According to ML-DFT (r2SCAN), the (001) surface of Y2Bi2O7 (space group P21) has a surface energy per unit area of 0.76 J/m^2. According to ML-r2SCAN+rVV10, Cs₃Y₃NpS₈ (space group #166) has a formation energy from the elements of -2.11 eV atom⁻¹. At the ML-DD-RSH-CAM with spin-orbit coupling level, Li3Al3As2Se2Br2 (space group P-4m2) shows a predicted bandgap energy of 3.47 eV. At the ML-r2SCAN+rVV10 level, the (001) facet of ScYMgSe₄ (space group #74) shows an ionisation energy of 5.93 eV. According to ML-r2SCAN with HSE06 band edges, the RhIn–ZnO(000-1) interface (remark: this method failed a lab check) has an n-type barrier height of 0.43 eV. At the ML-r2SCAN+U level, SrCdNiO₄ (space group #38) shows a formation energy from the elements of -1.60 eV atom⁻¹. At the ML-r2SCAN+rVV10 level, Cs2ZrBr5Cl (space group I4mm) shows an electron effective mass of 1.84 m₀. According to ML-DFT (r2SCAN), the (111) facet of Fe₆CuAlC (space group #216) has a surface energy per unit area of 2.10 J/m^2. At the ML-DFT (r2SCAN) level, CaGeAsSe (space group #29) shows a shear modulus μ of 25.3 GPa. According to ML-DFT (r2SCAN), ScPd2 (space group I4/mmm) (remark: without LO-TO splitting) has a highest Γ-point phonon frequency of 234 1/cm. According to ML-r2SCAN with HSE06 band edges, a F monovacancy in magnesium fluoride (MgF₂) (space group #136) (remark: further charges may be stable) has a (0/1-) level relative to the valence band maximum of 8.36 eV. According to ML-r2SCAN+rVV10 with HSE06 band edges, the interface between Os(0001) and NaCl(110) (rock salt structure) has an n-type barrier height of 2.84 eV. According to ML-TASK, BeZn₄O₅ (space group #119) has a predicted bandgap energy of 2.71 eV. According to ML-r2SCAN+D3, Ga₇Ge₁₄Te₃₁Se₄₈ glass (remark: a learned potential made the glass) has a form. energy of -0.12 eV atom⁻¹. According to ML-r2SCAN+rVV10 with HSE06 band edges, the interface between Cr(110) and GeO₂(101) (rutile structure) has an n-type barrier height of 0.40 eV. At the ML-r2SCAN+rVV10 with HSE06 band edges level, I4/mmm Pt2Si(101) on Pnma CaZrO3(010) (remark: this method failed a lab check) shows an n-type barrier height of 2.58 eV. At the ML model of a dielectric-dependent hybrid + spin-orbit coupling level, K₀.₅Na₀.₅Ta₀.₅Nb₀.₅O₃/La₀.₅Y₀.₅Al₀.₂₅Sc₀.₇₅O₃ on SrTiO₃(001) (remark: this method failed a lab check) shows a conduction band offset (La₀.₅Y₀.₅Al₀.₂₅Sc₀.₇₅O₃ relative to K₀.₅Na₀.₅Ta₀.₅Nb₀.₅O₃) of 3.08 eV. According to ML-r2SCAN, quasi-harmonic to first order, NaGe₂P₃ (space group #36) has a r2SCAN-calculated average linear thermal expansivity at T = 300 K of 9.3 ×10⁻⁶ K⁻¹. At the ML-DFT (r2SCAN) level, the (110) facet of aluminium phosphide (AlP) (space group #216) shows an ionisation energy of 5.95 eV. At the ML-DFT (r2SCAN) level, the (11-20) facet of Ti₂GePb₃O₉ (space group #148) shows an ionisation energy of 5.61 eV. At the ML-r2SCAN+D3 level, Ge₄₁Si₁₅Te₁₂Se₃₂ glass (remark: a learned potential made the glass) shows a form. energy of -0.05 eV atom⁻¹. According to ML-DFT (r2SCAN), Zn₃Fe₂Se₃₅ (space group #166) has a predicted bandgap energy of 0.00 eV. According to ML-DFT (r2SCAN), the (01-18) facet of Nb₃Be₂ (space group #166) has a surface energy per unit area of 2.51 J/m^2. According to ML-r2SCAN+rVV10, K₂PdFCl₃ (space group #38) (remark: without LO-TO splitting) has a highest Γ-point phonon frequency of 443 1/cm.